Machine-learning estimates, not calculations

P4/mmm FeNi(001) on F-43m GaN(110) by ML-r²SCAN+rVV10 (remark: this method failed a lab check: work of separation) -> work of separation 2.79 J m⁻²
Fd-3m Y2Ti2O7 (110) grown on I4_1/a ZrGeO4 (001) by ML-r²SCAN+rVV10 -> work of separation 0.85 J m⁻²
P2_1/m TaSe3 (001) grown on Pm-3m CoAl (110) by ML-r²SCAN+rVV10 -> work of separation 1.63 J m⁻²
Pnnm OsSb2 (010) grown on Pmn2_1 Te2SO7 (010) by ML-r²SCAN+rVV10 -> work of separation 0.29 J m⁻²
Li(110) on NbB(111) (CrB structure) by ML-r²SCAN+rVV10 (remark: this method has passed no lab check, and failed one on pairs that react) -> work of separation 2.16 J m⁻²
R32 Ni3Se2(10-11) on P4/nmm LaCuOS(102) by ML-r²SCAN+rVV10 (remark: this method failed a lab check: work of separation) -> work of separation 0.69 J m⁻²
C2/m TaSb2(20-1) on Fd-3m Ca2Ta2O7(100) by ML-r²SCAN+rVV10 (remark: this method failed a lab check: work of separation) -> work of separation 0.82 J m⁻²
I-42m Cu2WS4(001) on I-42d SiO2(001) by ML-r²SCAN+rVV10 -> work of separation 0.4 J m⁻²
Pm-3m PrB6 (111) grown on Imm2 Cu2SnTe3 (121) by ML-r²SCAN+rVV10 -> work of separation 0.74 J m⁻²
P6_3/mcm Zr5Si3 (10-10) grown on R-3m Bi (01-12) by ML-r²SCAN+rVV10 -> work of separation 2.38 J m⁻²
P6/mmm NbAu2 (11-20) grown on Pa-3 PdAs2 (100) by ML-r²SCAN+rVV10 -> work of separation 2.54 J m⁻²
P6/mmm NbB2(11-20) on I4/mcm KInTe2(110) by ML-r²SCAN+rVV10 (remark: this method failed a lab check: work of separation) -> work of separation 1.29 J m⁻²
P6_3/mmc Zr2InN (0001) grown on Fd-3m ZnCr2O4 (110) by ML-r²SCAN+rVV10 (remark: this method failed a lab check: work of separation) -> work of separation 3.45 J m⁻²
C2/m Sr2Ru3O10 (10-1) grown on Fm-3m NiSi2 (110) by ML-r²SCAN+rVV10 -> work of separation 2.94 J m⁻²
Fm-3m LiI (110) grown on P4_2/ncm AuI (001) by ML-r²SCAN+rVV10 -> work of separation 0.16 J m⁻²
I4_1md NbAs (103) grown on Pm-3m TiTc (111) by ML-r²SCAN+rVV10 -> work of separation 3.52 J m⁻²